Compound; Symmetry; Theory; Result
ordered Sr0.625Ca0.375S; P42/ncm, #138; ML-r2SCAN+rVV10; speed of sound (longitudinal) 5.72 km/s
In3Cu4Si2; P-62m, #189; ML-r2SCAN meta-GGA; specific heat capacity at constant volume cV (T = 298 K) 0.326 J/(g K)
La12GaPb2VO24; R-3; ML-r2SCAN meta-GGA; cohesive energy (E_coh) 6.45 eV atom⁻¹
Li11Cd2Co5Al6O24; C2/m, #12; ML-r2SCAN0; estimated min. direct gap 4.59 eV
Mg2RhGa; Fm-3m, #225; ML-r2SCAN meta-GGA; resistivity–mean free path product (ρλ) 8.9 ×10⁻¹⁶ Ω m²
NiIrSn2; Pnnm, #58; ML-r2SCAN meta-GGA; interband contribution to ε2 at 0.75 eV 32.2
K3Mo2RhF9; P-3m1, #164; ML-r2SCAN meta-GGA; energy separation to the next conduction band of the same spin 0.12 eV
orthorhombic Sc2S3 (001) on top of orthorhombic ZrO2 (100); -; ML-r2SCAN+rVV10; interface dipole barrier -0.16 eV